Estimates from a network trained on simulations for known or invented materials

crystal	theory	remark	rigid work of separation [J/m^2]
La3W on amorphous HfO2	ML-DFT (r2SCAN)	a learned potential made the glass	2.95